Estimates, from a fitted model

ML-estimated E_g [electron-volts]:
GaH3NCl3 (Pbca) = 5.67
Cd$_{0.5}$Hg$_{0.5}$Te = 0.38
Hg$_{0.03}$Ba$_{0.97}$CeAgS$_3$ = 2.09
Cs2O13Re2V2 = 2.32
ErCuSO = 2.88
Na$_5$LiCa$_{0.2}$Co$_{0.8}$O$_4$ = 2.20
In$_4$Bi$_3$O$_{10}$ = 2.55
AgGaSn$_{0.22}$Ge$_{0.78}$S$_4$ = 2.75
Cu2Sr(BS3)2 = 2.52
NaBr$_{0.2}$I$_{0.8}$ (Fm-3m) = 5.64
Zn$_3$AgAsS$_6$ = 2.34
Al$_2$GeSe = 1.78
Tm$_2$Ti$_{0.02}$CN$_{1.98}$O$_2$ = 4.42
LuCr3I3Br9 = 1.78
Rb0.75Ag0.25O = 1.72
Sr$_4$Zr$_3$Sn$_{0.1}$Pt$_{0.9}$O$_{12}$ = 3.05
LiTe0.08Se1.92Sb (Fm-3m) = 0.70
Cu2Sc2Ge2Si2O13 = 3.43
BaTm2Zr3S10 = 1.60
Ba$_2$ZnTeO$_6$ = 3.66
TmTaO$_4$ (thulium tantalate) = 5.08
Ca2ZnSb2 = 0.71
BaCdGeSe4 = 2.55
CsY$_7$Se$_{11}$ = 1.79